Q: What does ML-r2SCAN meta-GGA give for the (02-27) rhombohedral Cs2Ba2Ca3H12 surface (R-3)?
A: The ionization energy is 4.21 eV.

Task: estimate the ML-r2SCAN meta-GGA result for the (11-1) monoclinic Sr3(PO4)2 surface (C2/c).
Answer: ionization energy 5.34 eV

Task: estimate the ML-r²SCAN+rVV10 result for the (120) surface of HgZn4S5 (I-4).
Answer: ionization energy 6.24 eV

Q: What does ML-r²SCAN+rVV10 give for the (1-10) triclinic Na5GdY2Sb2Te8S2 surface (P-1)?
A: The ionization energy is 4.81 eV.

Task: estimate the ML-r²SCAN+rVV10 result for the (100) surface of AlPSe2S2 (P222).
Answer: ionization energy 5.98 eV

Q: What does ML-r2SCAN meta-GGA give for the (20-1) surface of Ga4YO8 (C2/m)?
A: The ionization energy is 7.79 eV.

Q: What does ML-r²SCAN+rVV10 give for the (10-11) surface of ZnSe (P6222)?
A: The ionization energy is 5.85 eV.

Task: estimate the ML-r²SCAN+rVV10 result for the (112) triclinic BeZn7Te7Se surface (P-1).
Answer: ionization energy 5.53 eV